Values estimated by a neural network for materials that may not exist

| Crystal | Space group | Functional | Interband ε2 (5 eV) |
|---|---|---|---|
| Au$_3$Hg$_2$ | P4$_2$/mnm, No. 136 | ML-r²SCAN | 3.96 |